# Surrogate-model predictions for real and hypothetical materials (not simulated directly)

Gd$_3$AlCuHg$_3$S$_{10}$ (P1); ML-r2SCAN and HSE06; max. longitudinal piezo coefficient d 14.5 pC/N
CoIn$_2$RuO$_6$ (R3); ML-r2SCAN+U and HSE06; max. longitudinal piezo coefficient d 7.9 pC/N
CsMg$_4$SbTe$_3$ (P2$_1$); ML-r2SCAN; max. longitudinal piezo coefficient d 4.2 pC/N
YNb$_3$(AsO$_4$)$_6$ (R3); ML-r2SCAN; max. longitudinal piezo coefficient d 2.9 pC/N
RbVO(TaO4) (P212121); ML-r2SCAN+U and HSE06; max. longitudinal piezo coefficient d 2.0 pC/N
AlSi$_3$C$_3$Sb (Pm); ML-r2SCAN; max. longitudinal piezo coefficient d 1.4 pC/N
LiCaUF8 (I-4); ML-r2SCAN+U and HSE06; max. longitudinal piezo coefficient d 8.4 pC/N
In$_7$AlP$_8$ (F$\bar{4}$3m); ML-r2SCAN; max. longitudinal piezo coefficient d 0.5 pC/N
Y$_2$ZnAs$_2$Se (P6$_3$mc); ML-r2SCAN+rVV10 and r2SCAN; max. longitudinal piezo coefficient d 5.3 pC/N
KErTe$_2$ (P2$_1$2$_1$2); ML-r2SCAN+rVV10 and r2SCAN; max. longitudinal piezo coefficient d 0.9 pC/N
BeGa2SiAs4 (I-4); ML-r2SCAN; max. longitudinal piezo coefficient d 1.5 pC/N
Ba$_3$YCr$_2$O$_8$ (P1); ML-r2SCAN+U and HSE06; max. longitudinal piezo coefficient d 5.8 pC/N
SrGa2GeS6 (P1); ML-r2SCAN; max. longitudinal piezo coefficient d 21.6 pC/N
Cr(IO$_3$)$_2$ (P2$_1$); ML-r2SCAN and HSE06; max. longitudinal piezo coefficient d 46.9 pC/N
Hf2CoRhSb2 (Pm); ML-r2SCAN; max. longitudinal piezo coefficient d 2.3 pC/N
Y$_2$ZrO$_5$ (Amm2); ML-r2SCAN; max. longitudinal piezo coefficient d 2.6 pC/N